Estimated by a model fitted to DFT

At the ML-r2SCAN+rVV10 level, Fm-3m Ag(110) on R3m RbIO3(11-20) (remark: this method failed a lab check: work of separation) shows an interface separation energy of 0.66 J/m2.

At the ML-r2SCAN+rVV10 level, P-62m Pd2Ge(11-21) on P63/mmc Hf(10-11) shows an interface separation energy of 3.91 J/m2.

According to ML-r2SCAN+rVV10, I4/m Ga2Te5(100) on I222 Ag2BaSnS4(010) has an interface separation energy of 0.62 J/m2.

According to ML-r2SCAN+rVV10, Pd3Te2(110)/B6As(01-12) (remark: this method failed a lab check: work of separation) has an interface separation energy of 2.14 J/m2.

According to ML-r2SCAN+rVV10, Fm-3m TbN(100) on I4/mmm Na2HgO2(110) has an interface separation energy of 1.18 J/m2.

At the ML-r2SCAN+rVV10 level, P63/mmc Ru(10-11) on Pnma GeS(100) (remark: this method failed a lab check: work of separation) shows an interface separation energy of 2.55 J/m2.

At the ML-r2SCAN+rVV10 level, BaSe(100)/Li2Te(110) shows an interface separation energy of 0.39 J/m2.

At the ML-r2SCAN+rVV10 level, LaVO4(011)/Cu2ZnGeSe4(101) shows an interface separation energy of 0.6 J/m2.

According to ML-r2SCAN+rVV10, Ca4Bi2O(001)/RuGe(100) has an interface separation energy of 1.82 J/m2.

At the ML-r2SCAN+rVV10 level, YZn(110)/MgCu2(100) shows an interface separation energy of 2.56 J/m2.

At the ML-r2SCAN+rVV10 level, FeNi3(111)/LaB6(111) shows an interface separation energy of 2.87 J/m2.

According to ML-r2SCAN+rVV10, RuB2(001)/Au(111) has an interface separation energy of 2.71 J/m2.

At the ML-r2SCAN+rVV10 level, Mg(10-11)/Pd2B(101) shows an interface separation energy of 2.64 J/m2.

At the ML-r2SCAN+rVV10 level, F-43m ZnS(111)A on F-43m GaP(111)A shows an interface separation energy of 1.09 J/m2.

At the ML-r2SCAN+rVV10 level, InGaO3(11-20)/VFeSb(100) shows an interface separation energy of 2.14 J/m2.

At the ML-r2SCAN+rVV10 level, CoPt(100)/ThIr5(10-10) shows an interface separation energy of 4.1 J/m2.

At the ML-r2SCAN+rVV10 level, perovskite CaSnO3(100)/InSb(110) shows an interface separation energy of 0.79 J/m2.

According to ML-r2SCAN+rVV10, HfGe2(010)/Rb2Se(110) (remark: this method failed a lab check: work of separation) has an interface separation energy of 0.7 J/m2.

At the ML-r2SCAN+rVV10 level, MoSi2(001)/Nb2B3(111) shows an interface separation energy of 3.47 J/m2.

At the ML-r2SCAN+rVV10 level, NbRh3(110)/Ga2Se3(010) (remark: this method failed a lab check: work of separation) shows an interface separation energy of 2.83 J/m2.

At the ML-r2SCAN+rVV10 level, Im-3m Cs(110) on P63/mmc LiO(11-20) (remark: this method failed a lab check: work of separation) shows an interface separation energy of 0.71 J/m2.

At the ML-r2SCAN+rVV10 level, P4/mmm CuAu(101) on R-3m RbLaSe2(10-14) (remark: this method failed a lab check: work of separation) shows an interface separation energy of 0.93 J/m2.

According to ML-r2SCAN+rVV10, Pm-3m LaSn3(100) on P213 RuGe(110) (remark: this method failed a lab check: work of separation) has an interface separation energy of 2.13 J/m2.

At the ML-r2SCAN+rVV10 level, I4/mmm TiAl3(112) on Pm-3m Ba3SnO(110) shows an interface separation energy of 0.91 J/m2.